Estimates for ideal, clean interfaces

At the ML-r2SCAN+rVV10 level, rubidium tetrafluoroaluminate (001) (P4/mbm) covered by zirconium trisulfide (001) (P2₁/m) shows a work of separation of 0.11 J m-2.